# Properties predicted by machine learning for known or invented materials

With ML-HSE06 hybrid DFT, we obtain for CaMg2Cl6 (P-42m) an electronic permittivity of 2.68.
Calculations on C7H6BNO3 (P21/c) with ML-r2SCAN+rVV10 yield a hole mass of 6.1 m_e.
Calculations on bismuth oxide (−101) (bismite type) with a platinum(111) overlayer with ML-r2SCAN+rVV10 with HSE06 band edges yield an electron barrier of 2.04 eV.
Calculations on copper aluminum oxide (01−12) (delafossite type) with a tin(100) overlayer with ML-r2SCAN+rVV10 (remark: this method failed a lab check) yield a work of separation of 0.65 J/m².
With ML-HSE06 hybrid DFT, we obtain for Li2As2O4 (P21/c) an electronic permittivity of 3.14.
With ML-r2SCAN meta-GGA, we obtain for Co4Pt (I4/m) a bulk modulus of 217 GPa.
With ML-r2SCAN+rVV10, we obtain for cubic thallium hexachloroplatinate (110) with a monoclinic molybdenum dioxide (10-1) overlayer (remark: this method failed a lab check) a work of separation of 0.36 J/m².
With ML-r2SCAN+rVV10, we obtain for amorphous Al56La25Ti19 oxide (remark: a learned potential made the glass) a formation energy of -3.41 eV/atom.
With ML-DFT (PBEsol), we obtain for Ni₄Sb₇Se (P1, #1) an energy of formation of -0.25 eV per atom.
Calculations on a monoclinic niobium diarsenide (001)/rhombohedral antimony telluride (0001) stack with ML-r2SCAN+rVV10 with HSE06 band edges (remark: this method failed a lab check) yield an electron barrier of -0.22 eV.
Calculations on LaSiTiOx glass (La:Si:Ti = 51:40:9) with an ML model of a learned potential yield a density of 4.72 g/cm³.
Calculations on a (01-1)-oriented surface of bismuth palladium rhodium oxide Bi₂Pd₃RhO₈ (P-1, #2) with ML-r2SCAN meta-GGA yield a surface energy of 1.03 J/m².